A fitted model's guesses:

When an In₀.₇₅Al₀.₂₅As/Al₀.₂₅In₀.₇₅As₀.₁₂₅Sb₀.₈₇₅ heterostructure on a (001) InAs₀.₈₇₅Sb₀.₁₂₅ substrate is calculated with ML-HSE06 + spin-orbit coupling (remark: this method failed a lab check), the CBO (Al₀.₂₅In₀.₇₅As₀.₁₂₅Sb₀.₈₇₅ relative to In₀.₇₅Al₀.₂₅As) is 0.59 eV.

We ran ML-r²SCAN on amorphous Mg37As34La29 oxynitride with 20% N (remark: a learned potential made the glass) and found that its per-atom formation energy is -2.49 eV atom⁻¹.